Machine-learning estimates, not calculations

cubic LuPd(110) on top of orthorhombic iron diphosphide (001)
functional: surrogate r2SCAN+rVV10
remark: this method failed a lab check: work of separation
work of separation (WoS): 3.3 J/m^2

cubic LaMg(100) on top of tetragonal dimolybdenum boride (101)
functional: surrogate r2SCAN+rVV10
work of separation (WoS): 2.9 J/m^2

cubic LuMg(110) on top of monoclinic Ir$_{4}$Si$_{5}$(001)
functional: surrogate r2SCAN+rVV10
work of separation (WoS): 3.6 J/m^2

cubic cadmium telluride (110) on top of orthorhombic silver thiophosphate (100)
functional: surrogate r2SCAN+rVV10
work of separation (WoS): 0.5 J/m^2

Pm-3m TiRu(110) on P42/mnm TiO2(100)
functional: surrogate r2SCAN+rVV10
remark: this method failed a lab check: work of separation
work of separation (WoS): 2.1 J/m^2

cubic ScPt$_{3}$(100) on top of β-In$_{2}$S$_{3}$(001)
functional: surrogate r2SCAN+rVV10
remark: this method failed a lab check: work of separation
work of separation (WoS): 1.7 J/m^2

cubic Nb$_{3}$Pt(110) on top of chalcopyrite silver indium telluride (110)
functional: surrogate r2SCAN+rVV10
remark: this method failed a lab check: work of separation
work of separation (WoS): 2.4 J/m^2

Im-3m Mo(110) on P-6m2 TaN(11-20)
functional: surrogate r2SCAN+rVV10
work of separation (WoS): 4.4 J/m^2

hexagonal Zr$_{5}$Ge$_{3}$(10$\bar{1}$0) on top of orthorhombic Sr$_{2}$PdO$_{3}$(001)
functional: surrogate r2SCAN+rVV10
remark: this method failed a lab check: work of separation
work of separation (WoS): 2.4 J/m^2

cubic rhodium silicide (110) on top of bcc sodium(110)
functional: surrogate r2SCAN+rVV10
work of separation (WoS): 1.5 J/m^2

P63/mmc WB2(10-12) on Pm-3m Ti3AlN(100)
functional: surrogate r2SCAN+rVV10
work of separation (WoS): 3.9 J/m^2

P63/mmc TiSe(10-10) on Fdd2 Y3Ge5(010)
functional: surrogate r2SCAN+rVV10
work of separation (WoS): 1.2 J/m^2

film of indium(101) on calcium molybdate (112) (scheelite type)
functional: surrogate r2SCAN+rVV10
remark: this method failed a lab check: a work of adhesion's change between two substrates
interfacial cleavage energy: 0.4 J/m^2

monoclinic Ta$_{2}$Se$_{3}$(10$\bar{1}$) on top of cubic zinc selenide (110)
functional: surrogate r2SCAN+rVV10
remark: this method failed a lab check: work of separation
work of separation (WoS): 0.3 J/m^2

orthorhombic CaAg(001) on top of cubic Pd$_{3}$Sn(110)
functional: surrogate r2SCAN+rVV10
work of separation (WoS): 2.8 J/m^2

β-WP$_{2}$(010) on top of 6H silicon carbide (10$\bar{1}$0)
functional: surrogate r2SCAN+rVV10
remark: this method failed a lab check: work of separation
work of separation (WoS): 3.5 J/m^2